Surrogate-model predictions

Formula; Symmetry; System; Functional; Result
CaF2; -; +1 state of diffusing Mo interstitials, fluorite-type; estimated r2SCAN; hopping barrier for long-range diffusion 1.66 eV
Pt; Fm-3m; vacancy-assisted Ba on Pt sites (with V_Pt), fcc; surrogate r2SCAN; migration barrier 2.05 eV
SiC; F-43m; W migration by the vacancy mechanism, 3C, on Si's site, paired with a vacancy of Si, charge 0; ML-estimated HSE06; hopping barrier for long-range diffusion 5.46 eV
HfO2; -; W atom at an interstitial site carrying total charge +1, monoclinic; estimated HSE06; kinetic barrier to long-range diffusion 3.05 eV